Predictions of a model fitted to DFT for materials that may not exist (not calculations)

Q: What does ML-r²SCAN give for intermetallic Sn7PtAu4 in P-1?
A: The estimated band gap E_g is 0.00 eV.

Q: What does ML-r2SCAN+rVV10 give for the zirconium titanium nickel fluoride Zr4Ti2NiF10 in Cc?
A: The estimated band gap E_g is 0.52 eV.

Q: What does ML-r²SCAN give for intermetallic Y3Cu2Au in P4/mmm?
A: The estimated band gap E_g is 0.00 eV.

Task: estimate the ML-r²SCAN result for 2H-TaNaS2.
Answer: estimated band gap E_g 0.88 eV